ML estimates:

| formula | space group | theory | remark | predicted band gap [eV] |
|---|---|---|---|---|
| trigonal AsGa₂GeP | P3̄m1 | ML-HSE06 | - | 0.91 |
| hexagonal In₂Rh₆Te | P6̄2m | ML-HSE06 | - | 0.00 |
| tetragonal GeNa₆S₁₂Ti₄U | P4̄ | ML-HSE06 | - | 1.03 |
| CsTlCeF6 | P312 | ML-HSE06 | - | 3.69 |
| tetragonal ordered Cs₁.₅K₀.₅Te | P4̄m2 | ML-HSE06 | - | 2.63 |
| trigonal AlGeTe | P3̄m1 | ML-DD-r²SCANH with spin-orbit coupling | - | 1.19 |
| monoclinic Ag₂Ca₆Mg₃S₁₂Zr | C2/m | ML-DD-RSH-CAM with spin-orbit coupling | - | 2.68 |
| monoclinic As₂PSe₃Y₆ | C2/m | ML-HSE06 | - | 0.00 |
| triclinic Gd₂O₁₅Te₄ | P1̄ | ML-HSE06 | - | 3.45 |
| monoclinic BeBr₃Cs | C2/m | ML-HSE06 | - | 6.14 |
| Sr2MnHfO6 | Fm-3m | ML-HSE06 | - | 3.54 |
| orthorhombic K₂PdTe₂ | Immm | ML-HSE06 | - | 1.19 |
| monoclinic BaBiMnO₃V | Pc | ML-HSE06 | - | 0.15 |
| LiAgAt6 | R-3 | ML-HSE06 | - | 1.05 |
| AgMg3GaS5 | P1 | ML-QSGW | - | 4.79 |
| NbMoO2Br4 | C2/c | ML-HSE06 | - | 1.79 |
| orthorhombic Hf₂PSc | Cmcm | ML-HSE06 | - | 0.00 |
| rhombohedral HfO₁₂V₄ | R3̄ | ML-DD-r²SCANH with spin-orbit coupling | - | 4.87 |
| rhombohedral NdO₆Pb₂Sb | R3̄ | ML-HSE06 | 4f levels left out | 4.03 |
| trigonal K₃Nb₂O₈Sc | P3̄m1 | ML-HSE06 | - | 5.67 |
| monoclinic C₇H₃N₄I | P2₁ | ML-evGW0 | - | 5.03 |
| orthorhombic Cu₂Se₂SiTe₂Zn | Cmc2₁ | ML-GW (G0W0 from r²SCAN) | - | 1.17 |
| monoclinic F₂Ge₂O | C2/m | ML-HSE06 | - | 4.01 |
| triclinic C₇H₈As₂O₃P | P1̄ | ML-HSE06 | - | 4.10 |